Values estimated by a neural network for materials that may not exist.

Hf3Mg2TiO10 (P21, no. 4), Ta substituting for O, in the growth that favours it most
functional: ML-r²SCAN with HSE06 band edges
remark: further charges may be stable
formation energy ΔEf with the Fermi level at the center of the bandgap: 1.03 eV

LiEr3Bi4 (P4/mmm)
functional: ML-r²SCAN+rVV10
G: 23.9 GPa